| Crystal | Symmetry | Theory | Result |
|---|---|---|---|
| Lu3MgC | Pm-3m | ML-r2SCAN, quasi-harmonic to first order | average linear CTE at 300 K (r2SCAN) 8 ×10⁻⁶ K⁻¹ |
| Co2TiB4 | Immm | ML-r²SCAN | mean linear CTE at 300 K 7 ×10⁻⁶ K⁻¹ |
| V3InC | Pm-3m | ML-r²SCAN | mean linear CTE at 300 K 7 ×10⁻⁶ K⁻¹ |
| Ba6GePt2O9 | C2/c | ML-r²SCAN | mean linear CTE at 300 K 12 ×10⁻⁶ K⁻¹ |
| Y4UGa4AgPd6 | P1 | ML-r2SCAN, quasi-harmonic to first order | average linear CTE at 300 K (r2SCAN) 13 ×10⁻⁶ K⁻¹ |
| Pd3CuO6 | Cmmm | ML-r²SCAN | mean linear CTE at 300 K 6 ×10⁻⁶ K⁻¹ |
| Si3TaS4 | P-43m | ML-r²SCAN | mean linear CTE at 300 K 11 ×10⁻⁶ K⁻¹ |
| Ga4HfC4 | P-3m1 | ML-r²SCAN | mean linear CTE at 300 K 7 ×10⁻⁶ K⁻¹ |
| AlLa3As4 | P-1 | ML-r²SCAN | mean linear CTE at 300 K 11 ×10⁻⁶ K⁻¹ |
| Bi3AcSe2O4 | Cc | ML-r2SCAN+rVV10 | mean linear CTE at 300 K 12 ×10⁻⁶ K⁻¹ |
| PdBaLi | P4/nmm | ML-r²SCAN | mean linear CTE at 300 K 21 ×10⁻⁶ K⁻¹ |
| BaY4Ti4In4O21 | C2 | ML-r2SCAN, quasi-harmonic to first order | average linear CTE at 300 K (r2SCAN) 9 ×10⁻⁶ K⁻¹ |
| SmTa26Si27 | P-3m1 | ML-r2SCAN, quasi-harmonic to first order | average linear CTE at 300 K (r2SCAN) 7 ×10⁻⁶ K⁻¹ |
| ScAu3O6 | C2 | ML-r²SCAN | mean linear CTE at 300 K 7 ×10⁻⁶ K⁻¹ |
| C12H28O4P2Se4 | P-1 | ML-r²SCAN | mean linear CTE at 300 K 26 ×10⁻⁶ K⁻¹ |
| Al3Cu2Se | R-3m | ML-r2SCAN+rVV10, quasi-harmonic to first order | average linear CTE at 300 K (r2SCAN) 14 ×10⁻⁶ K⁻¹ |